Machine-learning estimates, not calculations

hexagonal BN, gallium–manganese defect pair (Ga_{N}–Mn_{i}) / ML-estimated DFT-HSE06 / Eb for neutral defects (isolated defects minus complex) 3.85 eV
4H-SiC in P63mc, vacancy of C next to interstitial Cl / ML-estimated DFT-HSE06 / Eb for neutral defects (isolated defects minus complex) 4.33 eV
polar orthorhombic HfO2 in #29, silicon–beryllium defect pair (Si_{Hf}–Be_{i}) / estimated DFT-HSE06 / Eb for EF = Ev + Eg/2 (isolated defects minus complex) 1.18 eV
AlN, lithium–cobalt defect pair (Li_{Al}–Co_{i}) / ML-DFT-HSE06 / Eb for neutral defects (isolated defects minus complex) 6.44 eV
β-Si3N4, zirconium–lithium defect pair (Zr_{Si}–Li_{i}) / ML-DFT-HSE06 / Eb for EF = Ev + Eg/2 (isolated defects minus complex) 0.25 eV
alpha-quartz SiO2 in #154, tin–beryllium defect pair (Sn_{Si}–Be_{i}) / ML-predicted DFT-HSE06 / Eb for Sn_{Si}× + Be_{i}•• ⇌ (Sn_{Si}–Be_{i})•• (isolated defects minus complex) 0.24 eV
zircon-type ZrSiO4, gallium–silicon defect pair (GaZr–SiO) / surrogate DFT-HSE06 / Eb for Ga_{Zr}′ + Si_{O}•••• ⇌ (Ga_{Zr}–Si_{O})••• (isolated defects minus complex) 3.73 eV
ZnGaInO4 in #10, oxygen–tin defect pair (OIn–SnGa), ordered alloy / ML-predicted DFT-HSE06 / Eb for O_{In}• + Sn_{Ga}• ⇌ (O_{In}–Sn_{Ga})•• (isolated defects minus complex) -0.08 eV
sapphire (Al2O3), manganese–oxygen defect pair (Mn_{i}–O_{i}) / ML-estimated DFT-HSE06 / Eb for Mn_{i}••• + O_{i}• ⇌ (Mn_{i}–O_{i})•••• (isolated defects minus complex) -0.15 eV
monoclinic ZrO2 in #14, lithium–nitrogen defect pair (LiZr–NO) / ML-estimated DFT-HSE06 / Eb for Li_{Zr}′ + N_{O}•• ⇌ (Li_{Zr}–N_{O})• (isolated defects minus complex) 3.64 eV
ZnTe, silicon on the zinc site neighboring vanadium at an interstitial site / ML-predicted DFT-HSE06 / Eb for EF = Ev + Eg/2 (isolated defects minus complex) 0.57 eV
GaN, sodium–gallium defect pair (Na_{Ga}–Ga_{i}) / ML-DFT-HSE06 / Eb for Na_{Ga}′′ + Ga_{i}••• ⇌ (Na_{Ga}–Ga_{i})• (isolated defects minus complex) 4.83 eV
bixbyite In2O3, phosphorus–sulfur defect pair (PIn–SO) / ML-estimated DFT-HSE06 / Eb for P_{In}•• + S_{O}× ⇌ (P_{In}–S_{O})•• (isolated defects minus complex) 0.83 eV
C in #227, germanium–lithium defect pair (GeC–LiC) / estimated DFT-HSE06 / Eb for Ge_{C}× + Li_{C}• ⇌ (Ge_{C}–Li_{C})• (isolated defects minus complex) 2.98 eV
GaAs, boron–tantalum defect pair (BGa–TaGa) / estimated DFT-HSE06 / Eb for B_{Ga}× + Ta_{Ga}•• ⇌ (B_{Ga}–Ta_{Ga})•• (isolated defects minus complex) -0.04 eV
zinc-blende BAs, carbon–titanium defect pair (CAs–TiB) / surrogate DFT-HSE06 / Eb for neutral defects (isolated defects minus complex) 2.23 eV